At the ML-r²SCAN and r²SCAN+rVV10 level, SrBr₂ (space group Pnma, No. 62) shows a Δn of 0.022. At the ML-r²SCAN+U and HSE06 level, Cd₂CoMoO₆ (space group P1̄, No. 2) shows a Δn of 0.090. At the ML-hybrid DFT (HSE06) level, SrCa2Nd2RuCl3O8 (space group P-1) shows a Δn of 0.161. At the ML-r²SCAN, of the electrons alone, at long wavelengths level, SbAl(BO₃)₂ (space group C2, No. 5) shows a Δn of 0.162. At the ML-hybrid DFT (HSE06) level, wadeite-type K₂SnSi₃O₉ shows a Δn of 0.014. According to ML-DFT (r2SCAN), Y2Pd2O7 (space group Fm-3c) has a Δn of 0.002. According to ML-hybrid DFT (HSE06), BaCo(SiO₃)F₂ (space group P6₃, No. 173) has a Δn of 0.028. According to ML-r²SCAN, of the electrons alone, at long wavelengths, SrSnS2 (space group R-3m) has a Δn of 0.109. According to ML-hybrid DFT (HSE06), ZnAlAsS (space group R3m, No. 160) has a Δn of 0.038. According to ML-DFT (r2SCAN), InAl2N3 (space group Cc) has a Δn of 0.041. According to ML-r²SCAN+U, ScInW2O8 (space group P-3m1) has a Δn of 0.062. At the ML-r²SCAN and HSE06 level, In2SeS (space group R3m) shows a Δn of 0.174. According to ML-r²SCAN and HSE06, Ag₂Ti₂O₇ (space group C2/m, No. 12) has a Δn of 0.782. At the ML-DFT (r2SCAN) level, CaTiF₆ (space group R3̄, No. 148) shows a Δn of 0.009. According to ML-HSEsol, of the electrons alone, at long wavelengths, Sc2Te3 (space group R-3c) has a Δn of 0.071. According to ML-r²SCAN and PBEsol+U, Sr₃Li₂Y₂O₅Se₂ (space group I4/mmm, No. 139) has a Δn of 0.044. At the ML-hybrid DFT (HSE06) level, Ba3Ni3Sc4O12 (space group I4/mcm) shows a Δn of 0.024. At the ML-hybrid DFT (HSE06) level, CoMnAgO₄ (space group Imma, No. 74) shows a Δn of 0.255. At the ML-r²SCAN, of the electrons alone, at long wavelengths level, Ba₂₀As₇PO₈ (space group P4/mmm, No. 123) shows a Δn of 0.041. According to ML-DFT (r2SCAN), Co₂LiV₃O₁₁ (space group P1̄, No. 2) has a Δn of 0.173. According to ML-hybrid DFT (HSE06), TiAg₂GeI₂O₁₂ (space group P1̄, No. 2) has a Δn of 0.114. According to ML-DFT (r2SCAN), CaMg₃TiN₄ (space group I4₁/a, No. 88) has a Δn of 0.047. According to ML-hybrid DFT (HSE06), Ba₂CaSbAs (space group Cmc2₁, No. 36) has a Δn of 0.064. According to ML-hybrid DFT (HSE06), BeS (space group Fm3̄m, No. 225) has a Δn of 0.000.